Task: estimate the ML-HSE result for PdSrF$_{4}$ in I4/mcm, no. 140.
Answer: electronic polarisability 7 Å³ per formula unit

Q: What does ML-HSE give for NiGe$_{2}$CaO$_{6}$ in P1, no. 1?
A: The electronic polarisability is 13 Å³ per formula unit.